Machine-learning estimates, not calculations

Crystal, Space group, Case, Method, Result
monoclinic ZrO2, -, Ta replacing a Zr atom beside substitutional Mo on the Zr sublattice, ML-HSE06, binding energy (positive if they attract) (Mo_Zr(-1) + Ta_Zr(+1) → Mo_Zr–Ta_Zr(0)) 0.26 eV
wurtzite GaN, -, nearest-neighbour configuration of Ta substituting for Ga and the Cd-on-Ga substitution, ML-predicted HSE06, binding energy of the +1 complex 1.1 eV
polar orthorhombic HfO2, Pca21, nearest-neighbor pair of interstitial carbon and boron replacing a hafnium atom, surrogate HSE06, pair binding energy (B_Hf(-1) + C_i(0) → B_Hf–C_i(-1)) 2.3 eV
α-quartz SiO2, -, Hf occupying one Si site as a nearest neighbour of interstitial C, ML-estimated HSE06, binding energy (positive if they attract) (Hf_Si(0) + C_i(+1) → Hf_Si–C_i(+1)) 0.47 eV
4H-SiC, -, complex of S in place of one Si atom and a N interstitial, estimated HSE06, stabilization energy of the pair in S_Si(0) + N_i(-1) → S_Si–N_i(-1) 1.49 eV
zinc-blende BN, -, Be-on-B substitution next to Zr substituting for B, ML-estimated HSE06, association energy for Be_B(-1) + Zr_B(-1) → Be_B–Zr_B(-2) -0.31 eV
bixbyite In2O3, -, B on In's site next to C on O's site, ML-predicted HSE06, complex binding energy with E_F at the host's own trapped hole's level 1.93 eV
wurtzite ZnO, P63mc, vacant Zn site next to the Co interstitial, estimated HSE06, binding energy (positive if they attract) (Fermi level at the conduction band's bottom) 2.54 eV